{"compound": "a-As0.23Te0.09Se0.68", "method": "ML-r2SCAN+D3", "remark": "a learned potential made the glass", "estimated Eg (without band tails) [eV]": 1.46}
{"compound": "hexagonal Al5C3N(0001) deposited on monoclinic Ta2O5(110)", "method": "ML-r2SCAN+rVV10 with HSE06 band edges", "valence band offset of Al5C3N with respect to Ta2O5 [eV]": 2.36}
{"compound": "(110)-oriented cubic CdIn2O4 surface", "space_group": "#227", "method": "ML-DFT (r2SCAN)", "VBM depth below vacuum [eV]": 5.71}
{"compound": "(100)-oriented orthorhombic Rb2ZrTe3 surface", "space_group": "#63", "method": "ML-DFT (r2SCAN)", "VBM depth below vacuum [eV]": 3.83}
{"compound": "cubic ordered Sn0.875Ge0.125", "space_group": "#225", "system": "vacancy-mediated Sn self-diffusion, path: the easiest", "method": "ML-r2SCAN on a learned potential's paths", "migration energy [eV]": 0.29}
{"compound": "Al2In3As3P2", "space_group": "Pm", "method": "ML-r2SCAN+rVV10", "shear modulus G [GPa]": 36.4}
{"compound": "In0.1875Ga0.8125Sb/In0.625Ga0.375As0.5Sb0.5 on GaSb(001)", "method": "ML-HSE06+SOC", "remark": "this method failed a lab check", "conduction band offset of In0.625Ga0.375As0.5Sb0.5 with respect to In0.1875Ga0.8125Sb [eV]": -0.47}
{"compound": "tetragonal CuAlSe2(103) on top of cubic Li2O(111)", "method": "ML-r2SCAN+rVV10", "remark": "this method failed a lab check", "interface separation energy [J m⁻²]": 0.50}
{"compound": "Ba5Sr3Ca2Mn5Se15", "space_group": "P21", "method": "ML-r2SCAN+rVV10", "bulk elastic modulus [GPa]": 42.7}
{"compound": "Cr5W3B", "space_group": "P63/mcm", "system": "(11-20) surface", "method": "ML-DFT (r2SCAN)", "WF [eV]": 4.40}
{"compound": "trigonal ordered Ga0.5Al0.5N", "space_group": "#156", "system": "Si-on-Ga substitution (SiGa)", "method": "ML-hybrid DFT (HSE06)", "remark": "further charges may be stable", "ε(+/0) − Ev [eV]": 4.19}
{"compound": "amorphous Al65Si25Hf10 oxynitride with 23% N", "method": "ML-r2SCAN with HSE06's shift", "remark": "a learned potential made the glass; this method failed a lab check", "estimated Tauc gap [eV]": 4.94}
{"compound": "Pt(111)–OsB2(110) interface", "method": "ML-r2SCAN+rVV10", "remark": "this method failed a lab check", "work of interfacial separation per unit area [J m⁻²]": 4.14}
{"compound": "amorphous Te50Se50", "method": "ML-r2SCAN with HSE06's shift", "remark": "a learned potential made the glass; this method failed a lab check", "estimated Tauc gap [eV]": 0.74}
{"compound": "Co4Bi2O", "space_group": "I4/mmm", "method": "ML-r2SCAN+rVV10", "bulk elastic modulus [GPa]": 80}
{"compound": "orthorhombic SrBiO2Br", "space_group": "#63", "system": "P-on-O substitution (PO)", "method": "ML-hybrid DFT (HSE06)", "remark": "further charges may be stable", "ε(0/−) − Ev [eV]": 2.39}